A fitted model's guesses for real and hypothetical materials.

Calculations on Nb6Fe4Mn3O24 (#2) with ML-r²SCAN+U and HSE06 yield an optical anisotropy Δn of 0.09.
With ML-DFT-HSE06, we obtain for CrFe2RhO6 (C2/m) an optical anisotropy Δn of 0.20.
Calculations on AgCuInZnAl2F12 (#119) with ML-DFT-HSE06 yield an optical anisotropy Δn of 0.02.
Calculations on Cd2RbI5 (#11) with ML-r²SCAN, of the electrons alone, at long wavelengths yield an optical anisotropy Δn of 0.09.
With ML-DFT-HSE06, we obtain for Ba6CoC2N7 (#18) an optical anisotropy Δn of 0.17.
Calculations on KCaP3O9 (P-6c2) with ML-DFT-HSE06 yield an optical anisotropy Δn of 0.02.
With ML-DFT-HSE06, we obtain for Zr8Bi2O19 (#115) an optical anisotropy Δn of 0.06.
With ML-r²SCAN, of the electrons alone, at long wavelengths, we obtain for Cd3K2Te4 (#1) an optical anisotropy Δn of 0.15.
Calculations on In2SrSe4 (#15) with ML-DFT-HSE06 yield an optical anisotropy Δn of 0.23.
With ML-DFT-HSE06, we obtain for NbIn3Sr3Si2O14 (#150) an optical anisotropy Δn of 0.05.
Calculations on WNiRa2O6 (#225) with ML-HSE06, on the structure from r²SCAN+U, of the electrons alone, at long wavelengths yield an optical anisotropy Δn of 0.00.
Calculations on PbRuPr2O7 (#36) with ML-r²SCAN+U and PBEsol+U yield an optical anisotropy Δn of 0.18.
With ML-HSE06, of the electrons alone, at long wavelengths, we obtain for Ga9Al7Sr2Sb2O31 (#36) an optical anisotropy Δn of 0.02.
With ML-DFT-r2SCAN, we obtain for AlDySr3O6 (#167) an optical anisotropy Δn of 0.07.
Calculations on BaCs2SnS4 (I222) with ML-r²SCAN, of the electrons alone, at long wavelengths yield an optical anisotropy Δn of 0.05.
With ML-r²SCANh, of the electrons alone, at long wavelengths, we obtain for AgCeSe2 (#31) an optical anisotropy Δn of 0.13.
Calculations on Cd4TeSe2O (#121) with ML-r²SCAN and r²SCAN+rVV10 yield an optical anisotropy Δn of 0.03.
Calculations on HfCuKSe3 (#62) with ML-r²SCAN, of the electrons alone, at long wavelengths yield an optical anisotropy Δn of 0.69.
With ML-r²SCAN, of the electrons alone, at long wavelengths, we obtain for La3In5O12 (Ia-3d) an optical anisotropy Δn of 0.00.
Calculations on Zn(OH)Cl (R3) with ML-r²SCAN, of the electrons alone, at long wavelengths yield an optical anisotropy Δn of 0.02.
Calculations on Mn3Li4Sb2O10 (#2) with ML-HSE06, on the structure from r²SCAN+U, of the electrons alone, at long wavelengths yield an optical anisotropy Δn of 0.06.
Calculations on ScCsTeSe (#15) with ML-r²SCAN and r²SCAN+rVV10 yield an optical anisotropy Δn of 0.33.
With ML-DFT-HSE06, we obtain for AlCrB2O6 (#148) an optical anisotropy Δn of 0.09.
Calculations on Ra2InSbO6 (P21/c) with ML-DFT-HSE06 yield an optical anisotropy Δn of 0.01.